Estimated by a model fitted to DFT

We ran estimated r²SCAN+rVV10 on CuAu (110)/Ni₃N (0001) and found that its work of separation per unit area is 3.61 J m-2.
We ran estimated r²SCAN+rVV10 on Mo₅Si₃ (110)/trigonal SiO₂ (101̄1) (remark: this method failed a lab check: work of separation) and found that its work of separation per unit area is 2.59 J m-2.